formula  symmetry  system  functional  remark  result
LaThSiO4N  P2_1/c, monoclinic  -  ML-HSE  -  predicted Eg 4.7 eV
SmGd2GaO6  I4_1/acd, tetragonal  (001) slab, from the bulk band edges  ML-HSE  4f levels left out  VBM depth below vacuum 5.9 eV
SnP4  P21/c  -  ML-r²SCAN  -  ħω_p 1.6 eV
amorphous Si21.9Ti9.4Bi2.4O66.3  -  -  ML-r²SCAN  a learned potential made the glass  total dielectric constant (electronic + ionic) 7.0